crystal	symmetry	theory	estimated E_onset − Eg [eV]
Pd₂P₂O₇	C2/m, No. 12	ML-r2SCAN shifted to the HSE06 gap	0.24
SeFeS₂	C2/c, No. 15	ML-r2SCAN+rVV10 shifted to the HSE06 gap	0.20
KYS4	P4/nbm	ML-r2SCAN+rVV10 shifted to the HSE06 gap	1.20
Li₃ScAl₂O₆	Cm, No. 8	ML-r2SCAN shifted to the HSE06 gap	0.38